| Formula | Symmetry | Method | Remark | Maximum zone-center phonon frequency (no LO-TO splitting) [cm⁻¹] |
|---|---|---|---|---|
| InBiS2 | C2/m, #12 | ML-r²SCAN+rVV10 | without LO-TO splitting | 312 |
| La3Ga4Cu2Ir6 | I-4m2 | ML-r2SCAN | without LO-TO splitting | 255 |
| P2Te2Se | R-3m | ML-HSE06+D3 | without LO-TO splitting | 314 |
| Cu2SrO2 | I41/amd, #141 | ML-r2SCAN | without LO-TO splitting | 616 |
| GaBaAs | P63/mmc, #194 | ML-r²SCAN+rVV10 | without LO-TO splitting | 203 |
| Ca2OCl2 | C2/c, #15 | ML-r2SCAN | without LO-TO splitting | 484 |
| Rb2AgVSe4 | Fddd | ML-r²SCAN+rVV10 | without LO-TO splitting | 365 |
| chalcopyrite MgGeSb2 | - | ML-r2SCAN | without LO-TO splitting | 263 |
| AgLaTeS | R-3m, #166 | ML-r²SCAN+rVV10 | without LO-TO splitting | 253 |
| Na3Bi4SbSe9 | C2 | ML-r²SCAN+rVV10 | without LO-TO splitting | 190 |
| ordered CsSnTe1.5Se0.5 | C2, #5 | ML-r²SCAN+rVV10 | without LO-TO splitting | 228 |
| ScHgF4 | C2/c | ML-r²SCAN+U | without LO-TO splitting | 523 |
| LiCaMg5Al3Te11 | P21/c | ML-r²SCAN+rVV10 | without LO-TO splitting | 369 |
| TaCo2Nb2Sb | I-42d, #122 | ML-r2SCAN | without LO-TO splitting | 285 |
| Tl2SiTe3 | P-1, #2 | ML-r²SCAN+rVV10 | without LO-TO splitting | 400 |
| Be4Hg3Te7 | P2/c, #13 | ML-r2SCAN | without LO-TO splitting | 502 |
| HfSrN2O8 | P-3m1, #164 | ML-r2SCAN | without LO-TO splitting | 1361 |
| CdCu2F6 | Pnnm, #58 | ML-r2SCAN | without LO-TO splitting | 524 |
| SrZrN2 | R-3m | ML-r2SCAN | without LO-TO splitting | 589 |
| lithium zinc vanadate (LiZnVO4) | Cmcm, #63 | ML-r²SCAN+U | without LO-TO splitting | 907 |
| AlCa2N | Cmcm, #63 | ML-r2SCAN | without LO-TO splitting | 529 |
| Mn4Ti2SrBa2O15 | C2/m, #12 | ML-r²SCANh | without LO-TO splitting | 812 |
| W3Fe3Ba5O18 | R3c, #161 | ML-r²SCAN+U | without LO-TO splitting | 858 |
| antiperovskite Sr3PN | Pm-3m, #221 | ML-r²SCAN+rVV10 | without LO-TO splitting | 293 |
| TaAg3Te2S2 | Cmm2, #35 | ML-HSEsol | without LO-TO splitting | 388 |
| YGe4In4 | P63/mmc, #194 | ML-r2SCAN | without LO-TO splitting | 212 |
| Ti3Ba6S12O8 | P-4, #81 | ML-r2SCAN | without LO-TO splitting | 914 |
| NbScO4 | I41md | ML-r²SCAN+U | without LO-TO splitting | 830 |
| MgCa2Sr2BaF12 | P21/c, #14 | ML-r2SCAN | without LO-TO splitting | 479 |
| Cu2Mg2Ba3As4 | P-3m1, #164 | ML-r2SCAN | without LO-TO splitting | 272 |
| SrMgSn | Imma | ML-r2SCAN | without LO-TO splitting | 231 |
| LaSb3 | Pm-3m, #221 | ML-r²SCAN+rVV10 | without LO-TO splitting | 134 |